About these data: all values are estimated by a machine-learned model of the named method and are neither calculated nor measured. Some random noise has been added.

[ML-r2SCAN] The separation energy per unit area (after relaxation, impurity kept on the side that minimizes the energy) for Cu(001) on TiSi-ended Ti5Si3(0001) (Mn5Si3 structure) with 1.0e15 N atoms per square centimetre between them (remark: not checked against measurements) is 1.0 J/m2.
As for the Sn(100)/VN(001) (rock salt structure) boundary decorated with 2.7 atoms of C per square nanometre (remark: not checked against measurements), the interfacial work of separation (both surfaces relaxed, impurity retained by the one that binds it more strongly) with ML-r2SCAN comes out at 1.0 J/m².
When FeB-type TiB(210) coated with Ti(0001), with N at 5.1 atoms per nm² at the boundary (remark: not checked against measurements) is treated with ML-r2SCAN, the interfacial work of separation (both surfaces relaxed, impurity retained by the one that binds it more strongly) is 3.79 J/m2.
The short answer is that the ML-r2SCAN relaxed adhesion energy (work per area to split the interface, minimized over which surface keeps the impurity) for the Ag(001)/ruthenium diboride-type RuB2(110) boundary decorated with Cl at a dose of 1.4e15 cm^-2 (remark: not checked against measurements) is 1.7 J/m2.
